Rough figures, taken from calculations and perturbed at random.

Estimated metastable E_CBM - E(5+/4+) for a C–F defect pair (C(O)–F(O)) in bixbyite indium oxide (Ia-3, #206) (remark: the host may rearrange around C_O–F_O(+5); C_O–F_O(+5) may not be converged) (approximate hybrid DFT (HSE06)): 0.6 eV.
In approximate hybrid DFT (HSE06), the metastable E_CBM - E(0/-) associated with Ta on Zr's site next to interstitial O in monoclinic ZrO2 (P21/c) is about 3.29 eV.
The approximate hybrid DFT (HSE06) result for the metastable E_CBM - E(2+/+) of a S–F defect pair (S(N)–F(i)) in α-gallium nitride (remark: the host may rearrange around S_N–F_i(+2)) is 1.76 eV.
The table lists the approximate hybrid DFT (HSE06) metastable E_CBM - E(-/2-) for an In–In defect pair (In(Hf)–In(Hf)) in baddeleyite-type hafnium oxide as 4.75 eV.
The value we adopt for the approximate hybrid DFT (HSE06) metastable E_CBM - E(+/0) of an O–vacancy defect pair (O(N)–V(N)) in disilicon dinitride oxide (Cmc2_1, #36) is about 5.36 eV.
Using approximate hybrid DFT (HSE06), we find that the metastable E_CBM - E(-/2-) for a F–N defect pair (F(O)–N(O)) in ferroelectric orthorhombic hafnium oxide is about 0.47 eV.
Checked the approximate hybrid DFT (HSE06) metastable E_CBM - E(+/0) for a F–O defect pair (F(O)–O(i)) in monoclinic gallium oxide (remark: the host may rearrange around F_O–O_i(+1); F_O–O_i(0) has rearranged away from the named sites) and got about 1.72 eV.
[approximate hybrid DFT (HSE06)] The metastable E_CBM - E(+/0) for an As–vacancy defect pair (As(Te)–V(Cd)) in zinc-blende cadmium telluride (F-43m, #216) (remark: the host may rearrange around As_Te–v_Cd(0); As_Te–v_Cd can rearrange into a lower defect) is about 1.03 eV.
Based on approximate hybrid DFT (HSE06), the metastable E_CBM - E(-/2-) for N on O's site next to N on O's site in HfZrO4 (Pc, an ordered alloy) is estimated at about 3.73 eV.
We consider a B–O defect pair (B(C)–O(i)) in 4H-silicon carbide, for which the approximate hybrid DFT (HSE06) metastable E_CBM - E(+/0) is 1.2 eV.
The approximate hybrid DFT (HSE06) prediction for the metastable E_CBM - E(+/0) of a C–vacancy defect pair (C(N)–V(N)) in α-gallium nitride is about 2.44 eV.
For reference, the approximate hybrid DFT (HSE06) metastable E_CBM - E(3+/2+) for a selenium divacancy (V(Se)–V(Se)) in zinc-blende ZnSe (F-43m, #216) is 2.8 eV.
Approximate hybrid DFT (HSE06) predicts the metastable E_CBM - E(0/-) for a Mg–Mg defect pair (Mg(Ti)–Mg(Ti)) in tetragonal strontium titanate (I4/mcm, #140) (remark: sensitive to the host's soft mode; the perfect host can distort, which the reference lacks; the host may rearrange around Mg_Ti–Mg_Ti(0)) to be about 2.7 eV.
